# Estimates from a network trained on simulations for real and hypothetical materials

Formula & Symmetry & System & Method & Surface energy [J/m2] \\
\hline
Mg2TeO & P63/mmc & (0001) surface & ML-r²SCAN+rVV10 & 0.59 \\
HfCu4Cd & F-43m & (111) surface & ML-DFT-r2SCAN & 1.76 \\